Values estimated by a neural network for materials that may not exist (not first-principles results).

| Formula | Theory | Remark | Result |
|---|---|---|---|
| β-Al0.25In0.25Ga1.5O3/β-Al1.5In0.5O3 on β-Ga2O3(−201) | an ML model of a dielectric-dependent hybrid + SOC | this method failed a lab check | CBO (second layer − the first layer) 0.9 eV |
| CsCl-type NdCd(100) contact to tetragonal Pr2O2Te(102) | ML-r2SCAN+rVV10 with HSE06 band edges | this method failed a lab check; 4f levels left out | barrier height ΦBn 0.3 eV |